Estimates, from a fitted model

# ML-estimated transverse sound velocity [km/s]
K8Zn13.1Cu4.9Sb28 | 1.90
Mg2Si0.79Sn0.12Ge0.08Sb0.01 | 4.34
SrLi1.2H0.8O2 | 2.94
MgSiSe3 | 2.23